Estimates from a network trained on simulations for real and hypothetical materials

When LiF (100) [Fm-3m] with a Tm₂O₂S (0001) [P-3m1] overlayer is calculated with ML-r2SCAN+rVV10 with HSE06 band edges (remark: 4f levels left out), the CBM of Tm₂O₂S relative to LiF is -3.49 eV.

We ran ML-r2SCAN+rVV10 with HSE06 band edges on BeSiN₂ (010) [Pna2₁] with a Sr₂Si (100) [Pnma] overlayer and found that its CBM of Sr₂Si relative to BeSiN₂ is -2.75 eV.

When Pbam Bi2Al4O9(100) on I-42m Cu2ZnSiTe4(001) is calculated with ML-r2SCAN+rVV10 with HSE06 band edges, the CBM of Bi₂Al₄O₉ relative to Cu₂ZnSiTe₄ is 0.86 eV.

We ran ML-r2SCAN+rVV10 with HSE06 band edges on As₂O₅ (100) [P2₁2₁2₁] with a TiNiSn (100) [F-43m] overlayer and found that its CBM of TiNiSn relative to As₂O₅ is -0.15 eV.

We ran ML-r2SCAN+rVV10 with HSE06 band edges on ZnSe (111)A [F-43m] with an YOF (0001) [R-3m] overlayer and found that its CBM of YOF relative to ZnSe is 1.84 eV.

When InGaO₃ (10-12) [P6₃/mmc] with a RuAl₂ (111) [Fddd] overlayer is calculated with ML-r2SCAN+rVV10 with HSE06 band edges, the CBM of RuAl₂ relative to InGaO₃ is 1.07 eV.

We ran ML-r2SCAN+rVV10 with HSE06 band edges on CrSBr (001) [Pmmn] with an Al₂O₃ (100) [C2/m] overlayer and found that its CBM of Al₂O₃ relative to CrSBr is 4.07 eV.

When Th₂N₂Te (101) [I4/mmm] with a Si₃N₄ (10-10) [P31c] overlayer, coincidence cell 2 is calculated with ML-r2SCAN+rVV10 with HSE06 band edges, the CBM of Si₃N₄ relative to Th₂N₂Te is 2.63 eV.

When F-43m ScAuSn(110) on P-3m1 BaMg2Sb2(10-11) is calculated with ML-r2SCAN+rVV10 with HSE06 band edges, the CBM of ScAuSn relative to BaMg₂Sb₂ is -0.10 eV.

We ran ML-r2SCAN+rVV10 with HSE06 band edges on Sr₄As₂O (001) [I4/mmm] with a Lu₂Ti₂O₇ (100) [Fd-3m] overlayer and found that its CBM of Lu₂Ti₂O₇ relative to Sr₄As₂O is -0.63 eV.

We ran ML-r2SCAN+rVV10 with HSE06 band edges on Ba₃GeO (010) [Pnma] with a ZrS₃ (001) [P2₁/m] overlayer and found that its CBM of ZrS₃ relative to Ba₃GeO is -0.16 eV.

We ran ML-r2SCAN+rVV10 with HSE06 band edges on Pnma GdAlO3(001) on Cmc21 Gd3GaO6(110) (remark: 4f levels left out) and found that its CBM of GdAlO₃ relative to Gd₃GaO₆ is 1.40 eV.

We ran ML-r2SCAN+rVV10 with HSE06 band edges on ZrCoBi (100) [F-43m] with a SrTiO₃ (100) [Pm-3m] overlayer and found that its CBM of SrTiO₃ relative to ZrCoBi is -0.33 eV.

When RbDyO₂ (0001) [R-3m] with a LiBr (100) [Fm-3m] overlayer is calculated with ML-r2SCAN+rVV10 with HSE06 band edges (remark: 4f levels left out), the CBM of LiBr relative to RbDyO₂ is -3.78 eV.

When R-3m Sr2NBr(10-14) on P-1 Mg2V2O7(001) is calculated with ML-r2SCAN+rVV10 with HSE06 band edges, the CBM of Sr₂NBr relative to Mg₂V₂O₇ is 1.68 eV.

When SrZn₂P₂ (10-11) [P-3m1] with a ThSiO₄ (110) [I4₁/amd] overlayer is calculated with ML-r2SCAN+rVV10 with HSE06 band edges, the CBM of ThSiO₄ relative to SrZn₂P₂ is 0.78 eV.

When KMgF₃ (100) [Pm-3m] with a GeTe (100) [Fm-3m] overlayer is calculated with ML-r2SCAN+rVV10 with HSE06 band edges, the CBM of GeTe relative to KMgF₃ is -4.76 eV.

When GaSb (110) [F-43m] with a HgF₂ (111) [Fm-3m] overlayer is calculated with ML-r2SCAN+rVV10 with HSE06 band edges, the CBM of HgF₂ relative to GaSb is -0.83 eV.

When SrGeO₃ (10-1) [C2/c] with a SrZn₂As₂ (0001) [P-3m1] overlayer is calculated with ML-r2SCAN+rVV10 with HSE06 band edges, the CBM of SrZn₂As₂ relative to SrGeO₃ is -0.04 eV.

When BaCu₂O₂ (001) [I4₁/amd] with a CaMg₂Sb₂ (10-11) [P-3m1] overlayer, coincidence cell 2 is calculated with ML-r2SCAN+rVV10 with HSE06 band edges, the CBM of CaMg₂Sb₂ relative to BaCu₂O₂ is 0.25 eV.

We ran ML-r2SCAN+rVV10 with HSE06 band edges on AgInSe₂ (101) [I-42d] with a Ca₂SiO₄ (100) [Pnma] overlayer and found that its CBM of Ca₂SiO₄ relative to AgInSe₂ is 3.37 eV.

We ran ML-r2SCAN+rVV10 with HSE06 band edges on MoTe₂ (0001) [P6₃/mmc] with a CuInS₂ (110) [I-42d] overlayer and found that its CBM of CuInS₂ relative to MoTe₂ is -0.27 eV.

We ran ML-r2SCAN+rVV10 with HSE06 band edges on LiF (100) [Fm-3m] with a PbTiO₃ (100) [P4mm] overlayer and found that its CBM of PbTiO₃ relative to LiF is -5.07 eV.

We ran ML-r2SCAN+rVV10 with HSE06 band edges on Si₃N₄ (10-10) [P31c] with a SiGe (110) [F-43m] overlayer and found that its CBM of SiGe relative to Si₃N₄ is -3.08 eV.